Neural-network predictions for materials that may not exist (not simulated directly):

When tetragonal Ba8ZnFe3Mo3Pt6 (P4/mmm) is calculated with ML-r²SCAN, the estimated bandgap is 0.00 eV.

We ran ML-r²SCAN+D4 on rhombohedral Th2Ir (R-3m) and found that its estimated bandgap is 0.00 eV.

We ran ML-r²SCAN+rVV10 on monoclinic Y6SbAs2Se3 (C2/m) and found that its estimated bandgap is 0.00 eV.

We ran ML-r²SCAN on orthorhombic Mn4Co3Rh (Fmmm) and found that its estimated bandgap is 0.00 eV.